amorphous Nb–Ti–Al–O (17.7 at.% Nb, 9.3 at.% Ti, 4 at.% Al and 68.9 at.% O) by ML-r2SCAN+rVV10 (remark: a learned potential made the glass) -> tensile modulus 87 GPa
Ni(100)/1L-Bi₂Te₃ contact by ML-r2SCAN+rVV10 with HSE06 band edges (remark: this method failed a lab check) -> Φ_Bn -0.61 eV
amorphous Al–Zr–Si–Ta–O (20.2 at.% Al, 7.9 at.% Zr, 4 at.% Si, 4 at.% Ta and 64 at.% O) by ML-DFT-r2SCAN (remark: a learned potential made the glass) -> low-frequency dielectric constant 11.8
N₁₄H₁₈O₁₂Se₂Cd in P1̄, no. 2 by ML-r2SCAN+rVV10 -> bulk modulus 25.7 GPa